# Machine-learning estimates for materials that may not exist

When the (100) surface of Zr₄RhGa (P4/mcc) is calculated with ML-DFT (r2SCAN), the work function Φ is 3.75 eV. We ran ML-r²SCAN+rVV10 on the (110) surface of TiCr₃ (Immm) and found that its work function Φ is 4.10 eV. When the (131) surface of Sc₆GaS₅ (C2/m) is calculated with ML-r²SCAN+rVV10, the work function Φ is 3.10 eV. We ran ML-DFT (r2SCAN) on the (101̄3) surface of LiLa₂S₃ (P3̄m1) and found that its work function Φ is 2.65 eV. We ran ML-DFT (r2SCAN) on the (101̄0) surface of Zr₅Sn₃S (P6₃/mcm) and found that its work function Φ is 4.34 eV. When the (101̄2) surface of TiBeCd (P6₃/mmc) is calculated with ML-DFT (r2SCAN), the work function Φ is 4.18 eV. When the (010) surface of Pd₈CuGe₂ (Immm) is calculated with ML-DFT (PBEsol), the work function Φ is 4.88 eV. We ran ML-DFT (r2SCAN) on the (21̄1̄2) surface of TaAlGe (P3₂12) and found that its work function Φ is 4.28 eV. When the (101̄7) surface of HfW₂N (R3̄m) is calculated with ML-DFT (r2SCAN), the work function Φ is 3.90 eV. We ran ML-DFT (r2SCAN) on the (112̄3) surface of Ti₃Mn₂In (R3̄c) and found that its work function Φ is 3.91 eV. We ran ML-DFT (r2SCAN) on the (101̄1) surface of YNb₂V₃GeC₃ (P6₃/mmc) and found that its work function Φ is 3.52 eV. We ran ML-DFT (r2SCAN) on the (110) surface of BiCoAs (F4̄3m) and found that its work function Φ is 4.25 eV. We ran ML-DFT (r2SCAN) on the (017) surface of Co₃Pt₂Sn₂ (Immm) and found that its work function Φ is 4.65 eV. When the (012) surface of Cs3ZnSn4 (Pmmn) is calculated with ML-DFT (r2SCAN), the work function Φ is 2.40 eV. We ran ML-DFT (r2SCAN) on the (213̄0) surface of Pr₅Tl₃C (P6₃/mcm) and found that its work function Φ is 3.65 eV. When the (201̄) surface of Ba₈AgAu₂ (C2/m) is calculated with ML-DFT (r2SCAN), the work function Φ is 2.41 eV.